Estimates for ideal, clean interfaces

{"formula": "NbRh3(100) [Pm-3m] deposited on Mo2N(101) [I41/amd]", "xc": "estimated r²SCAN+rVV10", "work of separation [J/m²]": 4.9}
{"formula": "Al(100) [Fm-3m] deposited on YZn(110) [Pm-3m]", "xc": "estimated r²SCAN+rVV10", "work of separation [J/m²]": 2.32}
{"formula": "WN(0001) [P-6m2] deposited on RuGe(100) [P213]", "xc": "estimated r²SCAN+rVV10", "remark": "this method failed a lab check: work of separation", "work of separation [J/m²]": 4.67}
{"formula": "Pm-3m YPt3(100) on Pa-3 PtAs2(100)", "xc": "estimated r²SCAN+rVV10", "remark": "this method failed a lab check: work of separation", "work of separation [J/m²]": 2.98}